Output of a DFT surrogate

(112̄) Hf₂Li₆O₇ surface (No. 15) by ML-r2SCAN meta-GGA → surface energy σ 0.9 J/m2
Ba5Zn2In2Ga3Au5 (P4/mmm), (103) surface by ML-r2SCAN meta-GGA → surface energy σ 0.6 J/m2
(101̄4) InY₃Rb₄O₈ surface (No. 166) by ML-r2SCAN meta-GGA → surface energy σ 0.6 J/m2
(010) GaYMgGeO₆ surface (No. 4) by ML-r²SCAN+rVV10 → surface energy σ 1.7 J/m2